Surrogate-model predictions

Ta2GaC(0001) (P6_3/mmc)/MoSi2(110) (I4/mmm) interface
functional: ML-r2SCAN+rVV10
W_sep: 5 J/m²

Al(100) (Fm-3m)/Ti2C(100) (Fd-3m) interface
functional: ML-r2SCAN+rVV10
W_sep: 2.8 J/m²

Os(10-10) (P6_3/mmc)/Nb3B2(111) (P4/mbm) interface
functional: ML-r2SCAN+rVV10
W_sep: 6.2 J/m²

AlAs(100) (F-43m)/Si(111) (Fd-3m) interface
functional: ML-r2SCAN+rVV10
W_sep: 1.8 J/m²